At the ML-r2SCAN+rVV10 with HSE06 band edges level, Ibam Ba2ZnAs2(010) on R-3m Bi2Te3(0001) shows a VBO (film − the substrate) of 0.92 eV.

At the ML-r2SCAN+rVV10 with HSE06 band edges level, tetragonal Si3Ge(112) [diamond structure (110)] on a B1 MgO(100) substrate shows a VBO (film − the substrate) of 2.97 eV.

According to ML-r2SCAN+rVV10 with HSE06 band edges, orthorhombic PtGeSe(010) on a cubic BaSe(100) substrate has a VBO (film − the substrate) of 0.15 eV.

According to ML-r2SCAN+rVV10 with HSE06 band edges, R-3m SnSb2Te4(0001) on F-43m BeS(111)A, fit 3 has a VBO (film − the substrate) of 1.02 eV.

According to ML-r2SCAN+rVV10 with HSE06 band edges, rhombohedral RbDyS2(0001) on a cubic Tl2PtCl6(111) substrate (remark: 4f levels left out) has a VBO (film − the substrate) of 1.91 eV.

According to ML-r2SCAN+rVV10 with HSE06 band edges, NaCl-type NaI(100) on a cubic CaO(100) substrate has a VBO (film − the substrate) of -0.29 eV.

According to ML-r2SCAN+rVV10 with HSE06 band edges, hexagonal MoS2(0001) on an orthorhombic MgTe2O5(110) substrate, fit 2 has a VBO (film − the substrate) of 0.36 eV.

At the ML-r2SCAN+rVV10 with HSE06 band edges level, tetragonal Rb2HgO2(001) on a cubic BaZrO3(100) substrate shows a VBO (film − the substrate) of -0.83 eV.